All values below are estimates from a machine-learned model of what the named method would give, not calculations or measurements. Some random noise has been added.

Checked the surrogate HSE06 hybrid DFT association energy (positive if bound) for neutral defects for a strontium–manganese defect pair (Sr<sub>Si</sub>–Mn<sub>i</sub>) in zinc blende Si<sub>0.5</sub>Ge<sub>0.5</sub> (an ordered alloy) and got 2.6 eV.
We report the surrogate HSE06 hybrid DFT binding energy Eb for neutral defects (energy cost of separating the pair) for an Al–Ta defect pair (Al_Si–Ta_i) in zinc blende SiGe (an ordered alloy) as 1.4 eV.
For the binding energy (positive if they attract) (between neutral defects) for substitutional Ni complexed with Fe at an interstitial site in diamond cubic silicon, the surrogate HSE06 hybrid DFT value is 1.8 eV.
The surrogate HSE06 hybrid DFT functional places the binding energy (positive if they attract) (between neutral defects) for Ti_Ge–Pd_i in Ge at about 1.91 eV.
The surrogate HSE06 hybrid DFT data give the complex binding energy for neutral defects (energy cost of separating the pair) for Si_Ge-Cu_Ge in diamond-cubic Ge as -0.1 eV.
Going by surrogate HSE06 hybrid DFT, the association energy for neutral defects (> 0 is attractive) for nickel in an interstitial position neighboring selenium on a lattice site in germanium should be 0.9 eV.
We report the surrogate HSE06 hybrid DFT association energy (neutral pair from neutral constituents, positive if bound) for boron substituting for germanium next to boron substituting for silicon in zinc-blende Si0.5Ge0.5 (#216, an ordered alloy) as -0.30 eV.
Surrogate HSE06 hybrid DFT predicts the binding energy (positive if they attract) (between neutral defects) for As on Si's site next to interstitial Nb in diamond cubic Si (Fd-3m) to be 0.60 eV.
Method: surrogate HSE06 hybrid DFT; property: complex binding energy for neutral defects (positive means attraction); structure: the Cd–Mg complex (Cd_Si–Mg_Si) in Si-I; value: about 1.41 eV.
This section concerns the O_{Ge}–Ga_{Ge} center in diamond-cubic Ge, whose pair binding energy (energy cost of separating the pair) for neutral pair from neutral constituents in surrogate HSE06 hybrid DFT is 1.0 eV.
Note that the surrogate HSE06 hybrid DFT total cluster binding energy for the vacancy-centred As3BiV cluster in germanium (remark: all defects neutral) is 6.6 eV.
Evaluating the binding energy (positive if bound) for neutral defects for a Sr–Sr defect pair (Sr_Si–Sr_Si) in zinc blende Si₀.₅Ge₀.₅ (an ordered alloy) with surrogate HSE06 hybrid DFT gives 0.9 eV.
In the case of the Fe–S complex (Fe<sub>Ge</sub>–S<sub>Ge</sub>) in diamond-cubic germanium, the binding energy (positive if they attract) (between neutral defects) from surrogate HSE06 hybrid DFT is 1.8 eV.
With the surrogate HSE06 hybrid DFT functional, the pair binding energy for neutral defects (isolated defects minus complex) for a substitutional Sb atom neighboring a substitutional Te atom (Sb<sub>Si</sub>–Te<sub>Si</sub>) in Si-I works out to 0.2 eV.
If you need the E_bind for neutral pair from neutral constituents (positive if bound) for a complex of calcium at a substitutional site and an interstitial chromium atom (Ca_Si–Cr_i) in silicon-I, surrogate HSE06 hybrid DFT gives 2.3 eV.
